## PtZrO3 (P21), (001) surface
ML-r2SCAN+rVV10 results
ionization potential: 5.79 eV